Estimated by a model fitted to DFT

When the titanium–arsenic complex (Ti_In–As_In) in ZB InP is calculated with ML-predicted DFT-HSE06, the association energy (energy released on pairing) for As_In²⁺ + Ti_In⁺ → (As_In–Ti_In)³⁺ is -0.48 eV.

We ran ML-estimated DFT-HSE06 on the tantalum–cadmium complex (Ta_Ga–Cd_Ga) in wurtzite GaN and found that its association energy (energy released on pairing) for Cd_Ga⁻ + Ta_Ga²⁺ → (Cd_Ga–Ta_Ga)⁺ is 1.1 eV.

When the strontium–magnesium complex (Sr_B–Mg_B) in h-BN (space group No. 194) is calculated with ML-estimated DFT-HSE06, the association energy (energy released on pairing) for Mg_B⁻ + Sr_B⁰ → (Mg_B–Sr_B)⁻ is 1.48 eV.

When interstitial palladium (Pdᵢ) diffusion in zinc-blende BAs (space group No. 216) (1+ charge state) is calculated with ML-predicted DFT-HSE06, the migration barrier is 1.01 eV.

We ran estimated DFT-HSE06 on the vacancy–yttrium complex (Vac_Hf–Y_Hf) in m-HfO₂ (remark: shallow levels aren't counted) and found that its (0/-) defect level above the top of the valence band is 1.11 eV.

When interstitial boron (Bᵢ) diffusion in bixbyite Y₂O₃ (space group No. 206) (3+ charge state) is calculated with ML-estimated DFT-HSE06, the migration barrier is 2.11 eV.

When Ag on Si's site next to interstitial N in diamond cubic Si (space group Fd-3m) is calculated with estimated DFT-HSE06, the association energy (energy released on pairing) for Ag_Si⁰ + Nᵢ⁺ → (Ag_Si–Nᵢ)⁺ is 1.16 eV.

We ran ML-estimated DFT-r2SCAN on Fe migration by the interstitial mechanism in Ga2O3 (space group C2/m) (β-phase, charge +1) and found that its migration barrier is 0.17 eV.

When the yttrium–oxygen complex (Y_Al–O_N) in wurtzite AlN is calculated with ML-estimated DFT-HSE06, the association energy (energy released on pairing) for neutral pair from neutral constituents is 0.92 eV.

When the strontium–aluminum complex (Sr_In–Al_Ga) in ZnGaInO₄ (space group No. 10) (an ordered alloy) is calculated with surrogate DFT-HSE06, the association energy (energy released on pairing) for Al_Ga⁰ + Sr_In⁻ → (Al_Ga–Sr_In)⁻ is 0.01 eV.

We ran ML-predicted DFT-HSE06 on the lithium–fluorine complex (Liᵢ–F_O) in alpha-quartz SiO₂ (space group No. 154) and found that its association energy (energy released on pairing) for Fermi energy at the conduction band edge is -0.03 eV.

We ran ML-estimated DFT-HSE06 on a vacancy of Ge next to interstitial Cr in diamond-cubic Ge (space group Fd-3m) and found that its association energy (energy released on pairing) for Vac_Ge²⁻ + Crᵢ⁺ → (Vac_Ge–Crᵢ)⁻ is 2.52 eV.